A fitted model's guesses for known or invented materials (not simulated directly).

In(110) [I4/mmm]/BaO(100) [Fm$\bar{3}$m] Schottky contact; ML-r2SCAN+rVV10 with HSE06 band edges (remark: this method failed a lab check); Schottky barrier Φ$_n$ 0.7 eV
YGe$_3$(001) [Cmcm]/ZnGeN$_2$(010) [Pna2$_1$] Schottky contact; ML-r2SCAN+rVV10 with HSE06 band edges (remark: this method failed a lab check); Schottky barrier Φ$_n$ 1.1 eV
TiH$_2$(112) [I4/mmm]/ZrSiO$_4$(100) [I4$_1$/amd] Schottky contact; ML-r2SCAN+rVV10 with HSE06 band edges (remark: this method failed a lab check); Schottky barrier Φ$_n$ 1.3 eV
SrMg(100) [Pm$\bar{3}$m]/GaN(10$\bar{1}$0) [P6$_3$mc] Schottky contact; ML-r2SCAN+rVV10 with HSE06 band edges (remark: this method failed a lab check); Schottky barrier Φ$_n$ 1.1 eV
Au(100) [Fm$\bar{3}$m]/Li$_3$Sb(110) [Fm$\bar{3}$m] Schottky contact, fit 2; ML-r2SCAN+rVV10 with HSE06 band edges (remark: this method failed a lab check); Schottky barrier Φ$_n$ 0.7 eV
Au(100) [Fm$\bar{3}$m]/SrMg$_2$Bi$_2$(0001) [P$\bar{3}$m1] Schottky contact; ML-r2SCAN+rVV10 with HSE06 band edges (remark: this method failed a lab check); Schottky barrier Φ$_n$ 0.6 eV
WSi$_2$(101) [I4/mmm]/HfS$_2$(0001) [P$\bar{3}$m1] Schottky contact; ML-r2SCAN+rVV10 with HSE06 band edges (remark: this method failed a lab check); Schottky barrier Φ$_n$ 0.2 eV
Fm-3m Pt(111) on R-3m Sr2NI(0001); ML-r2SCAN+rVV10 with HSE06 band edges (remark: this method failed a lab check); Schottky barrier Φ$_n$ 1.4 eV
TmTl(110) [Pm$\bar{3}$m]/BN(0001) [P6$_3$/mmc] Schottky contact, fit 2; ML-r2SCAN+rVV10 with HSE06 band edges (remark: this method failed a lab check; 4f levels left out); Schottky barrier Φ$_n$ 1.7 eV
P63/mmc ScTe(10-10) on P63mc CdS(10-10); ML-r2SCAN+rVV10 with HSE06 band edges (remark: this method failed a lab check); Schottky barrier Φ$_n$ -0.1 eV
WSi$_2$(001) [I4/mmm]/KLuS$_2$(0001) [R$\bar{3}$m] Schottky contact; ML-r2SCAN+rVV10 with HSE06 band edges (remark: this method failed a lab check); Schottky barrier Φ$_n$ 3.0 eV
SmRh(110) [Pm$\bar{3}$m]/CaIn$_2$P$_2$(0001) [P6$_3$/mmc] Schottky contact; ML-r2SCAN+rVV10 with HSE06 band edges (remark: this method failed a lab check; 4f levels left out); Schottky barrier Φ$_n$ 1.0 eV